Machine-learning estimates, not calculations

1. hexagonal NbN (101̄2) on tetragonal ScPO₄ (110): estimated r2SCAN+rVV10 (remark: this method failed a lab check: work of separation) work of separation per unit area 1.52 J/m2
2. Imm2 Cu2SnTe3(010) on F-43m ScPdSb(100): estimated r2SCAN+rVV10 (remark: this method failed a lab check: work of separation) work of separation per unit area 1.06 J/m2
3. cubic NdCd (110) on hexagonal Tb (0001): estimated r2SCAN+rVV10 work of separation per unit area 2.22 J/m2
4. cubic Ca (111) on orthorhombic AgCuS (001): estimated r2SCAN+rVV10 (remark: this method failed a lab check: work of separation) work of separation per unit area 2.6 J/m2
5. cubic LaPb₃ (111) on rhombohedral Y₂C (0001): estimated r2SCAN+rVV10 work of separation per unit area 2.1 J/m2
6. TiO₂ (112) (I4₁/amd) on tetragonal CaMoO₄ (001): estimated r2SCAN+rVV10 work of separation per unit area 1.61 J/m2
7. orthorhombic NiSb₂ (110) on trigonal CaZn₂As₂ (101̄1): estimated r2SCAN+rVV10 (remark: this method failed a lab check: work of separation) work of separation per unit area 0.91 J/m2
8. cubic MgPd (100) on tetragonal CoF₂ (110): estimated r2SCAN+rVV10 (remark: this method failed a lab check: work of separation) work of separation per unit area 1.63 J/m2
9. Immm Li2PdO2(011) on P-1 Bi4O7(010): estimated r2SCAN+rVV10 work of separation per unit area 1.01 J/m2
10. orthorhombic Y₃Ge₄ (001) on cubic RuAl (100): estimated r2SCAN+rVV10 work of separation per unit area 4.37 J/m2
11. tetragonal ScVO₄ (101) on orthorhombic Ca₃GeO (121): estimated r2SCAN+rVV10 work of separation per unit area 1.84 J/m2
12. cubic Cu (111) on cubic TbN (100): estimated r2SCAN+rVV10 (remark: this method failed a lab check: work of separation) work of separation per unit area 1.61 J/m2
13. tetragonal Nb₄N₅ (001) on tetragonal MoO₂ (001): estimated r2SCAN+rVV10 work of separation per unit area 2.66 J/m2
14. cubic ZrRh₃ (111) on orthorhombic SrZnO₂ (001): estimated r2SCAN+rVV10 (remark: this method failed a lab check: work of separation) work of separation per unit area 2.14 J/m2
15. hexagonal Ru (0001) on orthorhombic Ca₂Si (100): estimated r2SCAN+rVV10 (remark: this method failed a lab check: work of separation) work of separation per unit area 2.17 J/m2
16. Ba(110) on PdCoO2(01−12) (delafossite structure): estimated r2SCAN+rVV10 (remark: this method has passed no lab check, and failed one on pairs that react) interface separation energy 2.21 J/m2